About these data: all values are estimated by a machine-learned model of the named method and are neither calculated nor measured. Some random noise has been added.

Method: ML-estimated HSE; property: interstitial trapping energy (energy before capture minus energy after, neutral charge states throughout); structure: a vacancy with one In on neighbouring lattice sites in Si with an extra copper atom between lattice sites attached; value: 2.89 eV.
Within ML-estimated HSE, the binding energy (positive = bound) for neutral pair from neutral constituents for a niobium–chromium defect pair (Nb_{Si}–Cr_{i}) in diamond cubic elemental silicon comes to about 1.6 eV.
[ML-estimated HSE] The interstitial-to-cluster binding energy for interstitial silver bound to the Sb4V complex in Si-I (remark: all defects neutral) is 2.47 eV.
We report the ML-estimated HSE binding energy (positive if they attract) (between neutral defects) for the complex formed by substitutional phosphorus on the germanium site and substitutional niobium on the silicon site in zinc-blende Si0.5Ge0.5 (compositionally ordered alloy) as 1.3 eV.
Property: interstitial-to-cluster binding energy; system: interstitial cobalt attached to a vacancy whose nearest neighbours include four N in Ge (remark: all defects neutral); ML-estimated HSE value: about 0.5 eV.
The predicted incremental interstitial binding energy for hydrogen at an interstitial site bound to the vacancy-dopant cluster Bi4V in α-germanium (remark: all defects neutral), using ML-estimated HSE, is about 0.65 eV.
Within the ML-estimated HSE approximation, the interstitial binding energy (relative to the existing neutral cluster and a distant neutral interstitial, positive if bound) for the complex formed when an extra fluorine atom between lattice sites joins a vacancy with one Se on neighbouring lattice sites in α-germanium takes the value 2.1 eV.
